Estimated by a model fitted to DFT

When a hexagonal WSe2(0001)/rhombohedral MoS2(0001) stack is calculated with ML-predicted r2SCAN+rVV10, the work per unit area to separate the interface into two free surfaces is 0.4 J m⁻².
We ran ML-predicted r2SCAN+rVV10 on an orthorhombic SrSn(010)/trigonal V6C5(0001) stack and found that its work per unit area to separate the interface into two free surfaces is 1.9 J m⁻².
We ran ML-predicted r2SCAN+rVV10 on a hexagonal MoN(11-20)/tetragonal AlGaAs2(100) [zincblende (110)] stack (remark: this method failed a lab check: work of separation) and found that its work per unit area to separate the interface into two free surfaces is 1.8 J m⁻².
When a hexagonal Hf(0001)/orthorhombic K2PtS2(011) stack is calculated with ML-predicted r2SCAN+rVV10 (remark: this method failed a lab check: work of separation), the work per unit area to separate the interface into two free surfaces is 1.3 J m⁻².
We ran ML-predicted r2SCAN+rVV10 on a cubic Laves phase NdPt2(110)/hexagonal Zr5Si3(10-10) stack and found that its work per unit area to separate the interface into two free surfaces is 4.1 J m⁻².
When a cubic Laves phase NdPt2(100)/cubic Li2Te(110) stack is calculated with ML-predicted r2SCAN+rVV10 (remark: this method failed a lab check: work of separation), the work per unit area to separate the interface into two free surfaces is 1.2 J m⁻².
We ran ML-predicted r2SCAN+rVV10 on P63/mcm Ta5N6(0001) on Pm-3m YB6(111) and found that its work per unit area to separate the interface into two free surfaces is 2.2 J m⁻².
When a hexagonal LiPd(0001)/cubic LaB6(111) stack is calculated with ML-predicted r2SCAN+rVV10, the work per unit area to separate the interface into two free surfaces is 2.2 J m⁻².
When the Li(110)/BeO(10−10) interface is calculated with ML-predicted r2SCAN+rVV10 (remark: this method failed a lab check: a work of adhesion's change between two substrates), the reversible work per unit area to separate the interface into two free surfaces is 0.6 J m⁻².
When a tetragonal InGaSb2(112) [zincblende (110)]/B1 KI(110) stack is calculated with ML-predicted r2SCAN+rVV10, the work per unit area to separate the interface into two free surfaces is 0.2 J m⁻².
When a monoclinic NdS2(100)/SiC(100) (F-43m) stack is calculated with ML-predicted r2SCAN+rVV10, the work per unit area to separate the interface into two free surfaces is 2.2 J m⁻².
We ran ML-predicted r2SCAN+rVV10 on C2/m Sr2Ru3O10(10-1) on P4/nmm ZrS(001) and found that its work per unit area to separate the interface into two free surfaces is 2.5 J m⁻².
We ran ML-predicted r2SCAN+rVV10 on Zr(0001) on OsO2(101) (rutile structure) (remark: this method has passed no lab check, and failed one on pairs that react) and found that its reversible work per unit area to separate the interface into two free surfaces is 5.5 J m⁻².
When a tetragonal Hf2Si(101)/hexagonal Zn(10-10) stack is calculated with ML-predicted r2SCAN+rVV10, the work per unit area to separate the interface into two free surfaces is 2.8 J m⁻².
When an orthorhombic YSi(111)/tetragonal MnAl(001) stack is calculated with ML-predicted r2SCAN+rVV10, the work per unit area to separate the interface into two free surfaces is 2.7 J m⁻².
When a H-phase Ti2AlN(0001)/tetragonal ZrSiS(001) stack is calculated with ML-predicted r2SCAN+rVV10, the work per unit area to separate the interface into two free surfaces is 3.2 J m⁻².
We ran ML-predicted r2SCAN+rVV10 on P63/mmc Mo2GaC(0001) on Pnnm CuSe2(101) and found that its work per unit area to separate the interface into two free surfaces is 3.7 J m⁻².